Hf<sub>2</sub>S (0001)/SnS (100) interface; ML-r2SCAN+rVV10 with HSE06 band edges (remark: this method failed a lab check); electron Schottky barrier: 0.29 eV